Every entry in this file is a machine-learned estimate of what the listed functional would return, not a calculated or measured result. Some random noise has been added.

According to ML-predicted HSE06, the binding energy (separated minus paired, all defects neutral) for the nearest-neighbour pair of one Sb atom in place of a host As atom and Zr occupying one In site in In0.5Ga0.5As, with In and Ga in alternate (001) planes (the real alloy is mostly random) equals 0.7 eV.
In this work, the pair binding energy (neutral charge states, negative if unbound) for an extra Ti atom between lattice sites immediately neighbouring Zr substituting for B in bulk hexagonal BN at the ML-predicted HSE06 level is 1.63 eV.
For W occupying one In site adjacent to an extra S atom between lattice sites in In0.5Ga0.5As, with In and Ga in alternate (001) planes (the real alloy is mostly random) (remark: all defects neutral), the binding energy expected from ML-predicted HSE06 is 0.57 eV.
In the case of the Mn_i defect directly beside a single P atom replacing N in BN (P63/mmc) (remark: all defects neutral), the defect-pair binding energy from ML-predicted HSE06 is 0.8 eV.
Using ML-predicted HSE06, we find that the binding energy for a defect pair in monoclinic HfO2 with La on the Hf sublattice next to interstitial O (remark: all defects neutral) is about 0.6 eV.
For reference, the ML-predicted HSE06 defect binding energy (pair and separate parts all uncharged, positive means bound) for the Bi_O substitutional defect directly beside the Li-on-La substitution in hexagonal La2O3 is about 3.2 eV.
The defect binding energy (pair and separate parts all uncharged, positive means bound) that ML-predicted HSE06 assigns to a pair of adjacent defects in cuprite Cu2O comprising a single N atom replacing O and the Ag-on-Cu substitution is about 0.08 eV.
The ML-predicted HSE06 functional places the binding energy (cost of moving the two defects far apart, all species neutral) for Pd substituting for Al as a nearest neighbour of F substituting for O in θ-Al2O3 at 1.5 eV.
The binding energy (separated minus paired, all defects neutral) obtained with ML-predicted HSE06 for the F-on-Se substitution as a nearest neighbour of Mo substituting for Zn in zinc-blende ZnSe is 0.5 eV.
For the first-neighbour pair formed by an interstitial Ni atom and Ni occupying one Zn site in zinc-blende ZnTe, we find the ML-predicted HSE06 binding energy (energy released when two neutral defects form a neutral pair) to be 1.08 eV.
